Formula	Symmetry	Functional	Heat of formation [eV per atom]
monoclinic Sr$_{2}$Fe$_{3}$	C2/m, #12	ML-r²SCAN	0.3